crystal; theory; remark; work of separation [J/m²]
2L-Sb2SeS2; ML-r²SCAN+rVV10; this method failed a lab check; 0.287
2L-TaS4I; ML-r²SCAN+rVV10; this method failed a lab check; 0.254
2L-Ta2AgS4; ML-r²SCAN+rVV10; this method failed a lab check; 0.404
bilayer CaSb2Te4; ML-r²SCAN+rVV10; this method failed a lab check; 0.305